Estimates for ideal, clean interfaces

{"formula": "Fm-3m Ag(100) on P-4m2 AlInP2(001) [zincblende (100)]", "xc": "ML-estimated r2SCAN+rVV10", "remark": "this method failed a lab check: work of separation", "work of separation W_sep [J/m^2]": 1.25}
{"formula": "TaIr3(100) [Pm-3m]/LaCu2(10-11) [P6/mmm] junction", "xc": "ML-estimated r2SCAN+rVV10", "work of separation W_sep [J/m^2]": 3.79}